compound & symmetry & system & theory & remark & result \\
\hline
ordered Sr$_{0.5}$Ca$_{0.5}$Ti & #123 & - & ML-DFT (r2SCAN) & - & bare plasma frequency ω$_{pl}$ 2.40 eV \\
RbSnSeS2 & P-1 & - & ML-r2SCAN+rVV10 & - & average linear thermal expansion coefficient at 300 K 23.5 10⁻⁶/K \\
Ba$_{6}$Sn$_{7}$S$_{20}$ & #15 & N$_\text{S}$, in the growth limit that most favours this defect & ML-r2SCAN with HSE06 band edges & further charges may be stable & E$_{form}$ (E$_{F}$ at midgap) 3.14 eV \\
CdS (10$\bar{1}$0) with a LaRh$_{3}$ overlayer & - & - & ML-DFT (r2SCAN) & - & interface energy E$_{int}$ -0.77 J m-2 \\
SrLaMnTiO$_{6}$ & #1 & - & ML-hybrid DFT (HSE06) & - & predicted band gap 2.11 eV \\
Fe4Pd5 & I4/mmm & (001) surface & ML-DFT (r2SCAN) & - & work function 4.51 eV \\
Li2PtO2 & Immm & - & ML-hybrid DFT (HSE06) & - & predicted band gap 3.31 eV \\
NaMg$_{2}$Co$_{3}$O$_{8}$ & #160 & - & ML-hybrid DFT (HSE06) & - & high-frequency relative permittivity 5.51 \\
VSi$_{6}$Zn & #123 & - & ML-DFT (r2SCAN) & - & formation energy 0.04 eV/atom \\
CaLaCrTaO6 & Pc & - & ML-r2SCAN+U & - & effective mass of a hole (m*$_{h}$) 8.1 m_e \\
Si solute in Co at 750 K & - & - & ML-DFT (r2SCAN) & - & grain boundary segregation free energy -0.28 eV \\
ZnO (0001) with a PtZn overlayer & - & - & ML-r2SCAN with HSE06 band edges & this method failed a lab check & n-type SBH 0.23 eV \\
K$_{2}$RuW$_{3}$O$_{7}$F$_{8}$ (110) & #20 & from the bulk band edges & ML-DFT (r2SCAN) & - & ionisation energy 5.32 eV \\
YAs$_{15}$O$_{24}$ (301) & #6 & - & ML-DFT (r2SCAN) & - & surface energy γ 0.20 J m-2 \\
In2IrAl3 & P63/mmc & - & ML-DFT (r2SCAN) & - & formation energy -0.35 eV/atom \\
Ga$_{0.125}$Al$_{0.875}$As/In$_{0.5}$Ga$_{0.5}$As$_{0.875}$Sb$_{0.125}$ heterojunction, pseudomorphic on GaAs(001) & - & - & ML-HSE06 + SOC & this method failed a lab check & valence band step from In$_{0.5}$Ga$_{0.5}$As$_{0.875}$Sb$_{0.125}$ to Al$_{0.875}$Ga$_{0.125}$As -0.89 eV \\